# ML estimates for possibly hypothetical materials

| crystal | method | remark | work of separation W_sep [J/m²] |
|---|---|---|---|
| Fm-3m Ba2MgWO6(111) on P42/mnm SnO2(101) | ML-r²SCAN+rVV10 | this method failed a lab check | 1.2 |
| Ag2SiO3(010) with a PrMg(100) overlayer | ML-r²SCAN+rVV10 | this method failed a lab check | 3.9 |
| FeSe2(010) with a cubic C(110) overlayer | ML-r²SCAN+rVV10 | this method failed a lab check | 2.1 |
| hexagonal MoTe2(0001) with a ScAl3N4(010) [wurtzite (11-20)] overlayer, lattice match 2 | ML-r²SCAN+rVV10 | this method failed a lab check | 0.4 |
| PtSi(101) with a NiS(02-21) overlayer | ML-r²SCAN+rVV10 | this method failed a lab check | 1.8 |
| LiF(100) with a NdCd(100) overlayer | ML-r²SCAN+rVV10 | this method failed a lab check | 0.3 |
| GaAs(110) with a Ba4Ta2O9(10-10) overlayer | ML-r²SCAN+rVV10 | this method failed a lab check | 0.6 |
| P4/nmm SrTiN2(001) on Fm-3m NaF(100) | ML-r²SCAN+rVV10 | this method failed a lab check | 0.5 |
| Nb3B4(101) with a NdS(100) overlayer | ML-r²SCAN+rVV10 | this method failed a lab check | 2.2 |
| P63/mmc Re(10-11) on P63mc BeO(11-20) | ML-r²SCAN+rVV10 | this method failed a lab check | 1.3 |
| Pmn21 TaIrTe4(001) on I41/a AgTcO4(001) | ML-r²SCAN+rVV10 | this method failed a lab check | 0.4 |
| P63mc PbI2(0001) [4H polytype] on Cmc21 MoP2(111) | ML-r²SCAN+rVV10 | this method failed a lab check | 0.3 |
| TaNi3(010) with a MgTe2O5(110) overlayer | ML-r²SCAN+rVV10 | this method failed a lab check | 2.8 |
| Cu(111) with a SrSb2O6(10-12) overlayer | ML-r²SCAN+rVV10 | this method failed a lab check | 1.6 |
| monoclinic ZrO2(110) with a Cu3TaSe4(110) overlayer | ML-r²SCAN+rVV10 | this method failed a lab check | 0.9 |
| Fm-3m Pt(110) on C2/m CoGe(110) | ML-r²SCAN+rVV10 | this method failed a lab check | 4.4 |
| NbO(100) with a KBr(110) overlayer | ML-r²SCAN+rVV10 | this method failed a lab check | 0.7 |
| P-62m Yb3Si5(10-10) on R-3m Al4C3(0001) | ML-r²SCAN+rVV10 | this method failed a lab check | 1.1 |
| Fd-3m Pd13Te3(100) on I41/amd ZrSiO4(110) | ML-r²SCAN+rVV10 | this method failed a lab check | 0.8 |
| GeS(001) with an AgGaTe2(110) overlayer | ML-r²SCAN+rVV10 | this method failed a lab check | 0.3 |
| CuInS2(110) with a rhombohedral Al2O3(01-12) overlayer | ML-r²SCAN+rVV10 | this method failed a lab check | 0.7 |
| Pnnm FeP2(101) on R3m InSe(0001) | ML-r²SCAN+rVV10 | this method failed a lab check | 0.5 |
| R-3 CaSnO3(0001) on I-42d CuInSe2(101) | ML-r²SCAN+rVV10 | this method failed a lab check | 0.4 |
| TiN(100) with an In(001) overlayer | ML-r²SCAN+rVV10 | this method failed a lab check | 0.9 |
| YCuO2(10-10) with a PtCoO2(11-20) overlayer | ML-r²SCAN+rVV10 | this method failed a lab check | 1.5 |
| In2S3(001) with a CuGaS2(110) overlayer | ML-r²SCAN+rVV10 | this method failed a lab check | 0.8 |
| Mo3Si(111) with a RbH(100) overlayer | ML-r²SCAN+rVV10 | this method failed a lab check | 1.6 |
| FeSe2(010) with a Ni3S2(10-11) overlayer | ML-r²SCAN+rVV10 | this method failed a lab check | 1.0 |
| Al(111) with a CoCr2O4(111) overlayer | ML-r²SCAN+rVV10 | this method failed a lab check | 2.2 |
| I4/mmm Cs2HgO2(001) on P42/mnm SnO2(100) | ML-r²SCAN+rVV10 | this method failed a lab check | 0.4 |
| Fm-3m Pt(111) on Fm-3m RbH(100) | ML-r²SCAN+rVV10 | this method failed a lab check | 1.4 |
| MgGeN2(100) with a ZnAl2O4(111) overlayer | ML-r²SCAN+rVV10 | this method failed a lab check | 2.7 |